Machine-learning estimates for real and hypothetical materials (not calculations):

Crystal	Symmetry	System	Method	Remark	Result
LiTaW2Si6Mn12	P-62m	-	ML-r2SCAN meta-GGA	-	shear modulus 96 GPa
ordered HfSe1.5S0.5	P-3m1	(0001) facet, from the bulk band edges	ML-r2SCAN meta-GGA	-	ionization potential 6.02 eV
amorphous Ge43Sb20Se37	-	-	ML-r²SCAN+rVV10	a learned potential made the glass	density 5.14 g/cm³
InSi3Ag4BiAu6	P4mm	-	ML-r2SCAN meta-GGA	-	resistivity at 300 K 17.9 μΩ cm
TlCoO3	P6_3/mmc	-	ML-HSE06 hybrid DFT	-	estimated band gap 2.07 eV
Mo2O4(P2O7)	Pnma	fluorine substitutional on oxygen	ML-DD-RSH-CAM	further charges may be stable	transition level above valence band (+1/0) 3.66 eV
Fr3Mg2P3SeS10	R-3m	-	ML-r²SCAN+rVV10	-	mean electron effective mass 0.95 electron masses
amorphous Si–Ti–La–Ba–O (14.6 at.% Si, 12.9 at.% Ti, 5.6 at.% La, 1.7 at.% Ba and 65.2 at.% O)	-	-	ML-r2SCAN meta-GGA	a learned potential made the glass	static dielectric constant 13.4
Li2BeGeS4	I-4	-	ML-r2SCAN meta-GGA	without LO-TO splitting	highest zone-center phonon frequency 514 cm⁻¹
Rb2Cd3O4	Cm	-	ML-HSE06 hybrid DFT	-	electronic permittivity 3.77
Bi (01-12)–monolayer SnSe2 interface	-	-	ML-r²SCAN+rVV10 with HSE06 band edges	this method failed a lab check	electron barrier 0.12 eV
amorphous Ge–Ga–Al–O (26.4 at.% Ge, 5.6 at.% Ga, 2.8 at.% Al and 65.3 at.% O)	-	-	ML-r²SCAN+rVV10	a learned potential made the glass	density 3.83 g/cm³
Fr6Tl3BiF12	Fm-3m	-	ML-HSE06 hybrid DFT	-	electronic permittivity 2.68
amorphous FeNiZrTa (atomic ratio Fe:Ni:Zr:Ta = 47:33:15:5)	-	-	ML-r2SCAN meta-GGA	a learned potential made the glass	density 8.52 g/cm³
GaN–a-Bi0.9Al0.1O1.5 interface	-	-	ML-r²SCAN with hybrid band edges	a learned potential made the glass; this method failed a lab check	electron barrier 0.26 eV
Ti2N in contact with Si (111), with interfacial Al	-	-	ML-r2SCAN meta-GGA	-	interface energy 0.93 J/m²
cubic Si (111) with a rhombohedral CuAlO2 (01-12) overlayer	-	-	ML-r²SCAN+rVV10 with HSE06 band edges	-	valence offset (film less substrate) -1.59 eV
Mo2Re2C3	P6_3/mmc	(10-10) facet	ML-DFT (PBEsol)	-	surface energy 3.67 J/m²
RbAsSeS2	Immm	-	ML-r²SCAN+rVV10	without LO-TO splitting	highest zone-center phonon frequency 450 cm⁻¹
monolayer PtS2 on ZrSiS	-	-	ML-r²SCAN+rVV10 with HSE06 band edges	this method failed a lab check	electron barrier 0.72 eV
Sc7TaSi5C2	Cmm2	-	ML-r2SCAN meta-GGA	-	formation energy -0.76 eV per atom
Ra2PbO4	I4/mmm	at 300 K	ML-r2SCAN meta-GGA	-	isotopically pure lattice thermal conductivity 2.83 W/(m K)
ordered Zn3Ga5.5Al1.5Ge3N13	P3	selenium substitutional on nitrogen	an ML model of the study of a defect (r²SCAN, against HSE06's band edges)	further charges may be stable	defect's formation energy in mid-gap, under the growth that favours it 2.14 eV
Pd (001)/rutile-structured MgF2 (101) stack	-	-	ML-r²SCAN+rVV10 with HSE06 band edges	-	electron barrier 3.79 eV
amorphous Si72Zr20B8	-	-	ML-r2SCAN meta-GGA	a learned potential made the glass	formation energy -0.02 eV/atom
Cu(111) on LiCl(001) (rock salt structure)	-	-	ML-r²SCAN+rVV10	this method failed a lab check	work of separation 0.39 J/m²
Zr2Rh in contact with InGaP2 (001)	-	-	ML-r2SCAN meta-GGA	-	interface energy -0.90 J/m²
Ti3Sc in contact with a-SiO2	-	-	ML-r2SCAN meta-GGA	a learned potential made the glass	unrelaxed work of separation 3.70 J/m²
Sr0.5Pb0.5SnO3/LaScO3 on SrSnO3(001)	-	-	an ML model of a dielectric-dependent hybrid with spin–orbit coupling	this method failed a lab check	electron barrier from the first layer into the second 2.42 eV
ordered Ge0.125Sn0.875O2	Immm	-	ML-r²SCANh	-	electronic permittivity 3.92
NiZr(BO3)2	R-3	(0001) facet	ML-r²SCAN+U	-	surface energy 1.12 J/m²
amorphous InSiSe (atomic ratio In:Si:Se = 30:46:24)	-	-	ML-r²SCAN+rVV10	a learned potential made the glass	Young's modulus 57 GPa